Estimates for ideal, clean interfaces

tetragonal TaMoN(001) covered by hexagonal VB<sub>2</sub>(10-12) by ML-r²SCAN+rVV10 -> work of separation 3.29 J/m²